A fitted model's guesses for known or invented materials (not simulated directly)

Formula, Space group, Method, Result
Co3Cu5, No. 47, ML-DFT (r2SCAN), plasma frequency 6.15 eV
OHg2Bi, No. 62, "ML-r²SCAN, from the Fermi surface", average unscreened plasma frequency 3.04 eV